Surrogate-model predictions

Formula, Case, Theory, Remark, Result
monoclinic zirconia, Cl_i-Sr_Zr complex, surrogate HSE06, -, "pair binding energy ((Sr_Zr-Cl_i)^{2-} from Sr_Zr^{2-} + Cl_i^{0}, positive means attraction) 0.67 eV"
beta-gallium oxide, Li_i-Ti_Ga complex, ML-estimated HSE06, shallow levels aren't counted, (2+/+) charge transition level above the VBM 3.11 eV